Predictions of a model fitted to DFT for real and hypothetical materials (not first-principles results)

ML-r²SCAN+rVV10 with HSE06 band edges run on P-421m AgYTe2(101) on P4/n SrBr2(001) finished: valence band offset E_v(AgYTe₂) − E_v(SrBr₂) = 2.36 eV